Surrogate-model predictions for known or invented materials:

GaAs(001) contacted by Hf$_3$Ge$_2$ / ML-r²SCAN with HSE06 band edges (remark: this method failed a lab check) / n-type Schottky barrier: 0.62 eV
Sc2Pt on Ge(111) / ML-r²SCAN with HSE06 band edges (remark: this method failed a lab check) / n-type Schottky barrier: 0.33 eV
AlAs(001) contacted by PtPb$_4$ / ML-r²SCAN with HSE06 band edges (remark: this method failed a lab check) / n-type Schottky barrier: 1.02 eV
GaAs(001) contacted by Hf$_2$Ga / ML-r²SCAN with HSE06 band edges (remark: this method failed a lab check) / n-type Schottky barrier: 0.55 eV
Si(111) contacted by PtIn$_2$ / ML-r²SCAN with HSE06 band edges (remark: this method failed a lab check) / n-type Schottky barrier: 0.74 eV
PtSn on diamond(110) / ML-r²SCAN with HSE06 band edges (remark: this method failed a lab check) / n-type Schottky barrier: 4.14 eV
c-BN(110) contacted by Nb$_3$Ge / ML-r²SCAN with HSE06 band edges (remark: this method failed a lab check) / n-type Schottky barrier: 2.99 eV
F-terminated diamond(110) contacted by Ni$_5$Ga$_3$ / ML-r²SCAN with HSE06 band edges (remark: this method failed a lab check) / n-type Schottky barrier: 0.83 eV
4H-SiC(0001) contacted by Zr$_2$Si / ML-r²SCAN with HSE06 band edges (remark: this method failed a lab check) / n-type Schottky barrier: 1.18 eV
Si(001) contacted by Fe$_3$Si / ML-r²SCAN with HSE06 band edges (remark: this method failed a lab check) / n-type Schottky barrier: 0.51 eV
Zr2Ga on InP(001) / ML-r²SCAN with HSE06 band edges (remark: this method failed a lab check) / n-type Schottky barrier: 0.29 eV
ZnO(000-1) contacted by ErBi / ML-r²SCAN with HSE06 band edges (remark: this method failed a lab check; 4f levels left out) / n-type Schottky barrier: 0.13 eV